Properties predicted by machine learning for possibly hypothetical materials:

an ML model of a learned potential run on As25Si8Ge5Se62 glass finished: mass density ρ_m = 3.88 g/cm3
an ML model of a dielectric-dependent hybrid+SOC run on PbTi0.75Zr0.25O3/PbHfO3 heterojunction, strained to NaSbO3 (001) (remark: this method failed a lab check) finished: valence band offset ΔE_v (positive if lower in the second layer) = 0.26 eV
ML-HSE06 run on Sr4Pd4O11 (strontium palladium oxide) (P1, No. 1) finished: estimated band gap = 1.99 eV
an ML model of the study of a defect (r²SCAN, against HSE06's band edges, with one trapped carrier's self-interaction removed) run on Sr2SnO4 (P42/ncm), interstitial F (remark: further charges may be stable) finished: defect formation energy E_f (E_F at midgap, most favorable chemical potentials) = 1.09 eV
ML-r²SCAN+rVV10 run on Cs3PS4 (Pnma, No. 62), (010) facet finished: ionisation energy = 3.85 eV
ML-r²SCAN+rVV10 with HSE06 band edges run on film of MoO3(100) [Pnma] on Zn3P2(001) [P42/nmc] finished: valence band offset ΔE_v (positive if lower in the substrate) = -2.79 eV
ML-r²SCAN+rVV10 with HSE06 band edges run on PtIn2(111) [Fm-3m] on HfO2(10-1) [P21/c] (remark: this method failed a lab check) finished: n-type Schottky barrier = 2.08 eV
ML-r²SCAN+rVV10 run on Ti4Sn2C3 (P-3m1), (01-12) surface finished: work function φ = 4.05 eV
ML-r2SCAN run on yttrium in silver at 400 K finished: Gibbs energy of GB segregation = -0.48 eV
ML-r²SCAN+rVV10 with HSE06 band edges run on SnS monolayer contacted by RhTe2 (remark: this method failed a lab check) finished: n-type Schottky barrier = 1.53 eV
ML-r²SCAN+rVV10 run on amorphous Mo69Nb31 oxide (remark: a learned potential made the glass) finished: energy of formation ΔE_f = -2.41 eV per atom
ML-r²SCAN+rVV10 run on AgCl(100) [Fm-3m] covered by ScRh3(100) [Pm-3m], fit 2 (remark: this method failed a lab check) finished: ideal work of separation (W_sep) = 1.87 J m⁻²
ML-r²SCAN+rVV10 with HSE06 band edges run on MoSSe monolayer (Se side down) contacted by ZrSiSe (remark: this method failed a lab check) finished: n-type Schottky barrier = 1.35 eV
ML-r²SCAN+rVV10 run on C19H15N2P (P-1, No. 2) finished: hole effective mass = 10.3 m0
ML-r²SCAN with HSE06 band edges run on Ca3Au/InP(100) stack (remark: this method failed a lab check) finished: n-type Schottky barrier = -0.08 eV
ML-r2SCAN run on largely disordered AlHf on amorphous HfO2 (remark: a learned potential made the glass) finished: unrelaxed work of separation = 3.21 J m⁻²
ML-r2SCAN run on Ca2Sn3C2O11 (Pbam, No. 55) finished: electron effective mass = 0.84 m0
ML-r2SCAN run on lithium tartrate (C4H4Li2O6) (C2221, No. 20) finished: ε_inf = 2.36
ML-r²SCAN+rVV10 run on P42/m PdS(101) on F-43m BP(110) (remark: this method failed a lab check) finished: ideal work of separation (W_sep) = 1.67 J m⁻²
ML-r2SCAN run on V-Ga-Mo-Au compound V2GaMo3Au2 (P21, No. 4) finished: G = 71 GPa
ML-r2SCAN run on Ba-Pd-Cu-Al compound BaPdCuAl (R3m, No. 160) finished: Drude plasma energy ħΩ_p = 5.09 eV
ML-r²SCAN+rVV10 run on Ca5Ga6O14 (P21/c) finished: enthalpy of formation = -2.63 eV per atom
ML-r²SCAN+rVV10 with HSE06 band edges run on P-3m1 CaZn2P2(0001) on Fm-3m CsF(100) finished: valence band offset ΔE_v (positive if lower in the substrate) = 4.53 eV
ML-r²SCAN+rVV10 run on amorphous Zr34Al25Sn22La19 oxide (remark: a learned potential made the glass) finished: elastic modulus = 121 GPa
ML-r2SCAN run on gallium tantalate (GaTaO4) (C2/m, No. 12), pair of Ga_Ta and Ta_Ga antisite defects, charge: 0 finished: energy required to interchange two atoms on nearby lattice sites = 1.63 eV
ML-r²SCAN+rVV10 run on As49Sn14Sb6Te31 glass (remark: a learned potential made the glass) finished: energy of formation ΔE_f = 0.06 eV per atom
ML-r²SCAN+rVV10, quasi-harmonic to first order run on PbONH (C2/m) finished: average linear CTE at 300 K (r2SCAN) = 16.3 10⁻⁶/K
ML-r2SCAN run on a-Al2O3 with a crystalline Ti3Au metal gate (remark: a learned potential made the glass) finished: unrelaxed work of separation = 3.56 J m⁻²
ML-r²SCAN+rVV10 with HSE06 band edges run on P-6m2 NbN(10-10) on Pmc21 ScAlN2(100) [wurtzite (11-20)] (remark: this method failed a lab check) finished: n-type Schottky barrier = 2.47 eV
ML-r²SCAN with HSE06's shift run on Ta0.86Si0.12Zr0.02O0.748N1.122 glass (remark: a learned potential made the glass; this method failed a lab check) finished: estimated Tauc band gap = 3.11 eV
ML-r2SCAN run on HfAl3 (I4/mmm) finished: G = 94 GPa
ML-r2SCAN run on Mn-Ni-Sn compound Mn3Ni5Sn2 (R-3m, No. 166), (01-18) facet finished: surface energy σ = 1.50 J m⁻²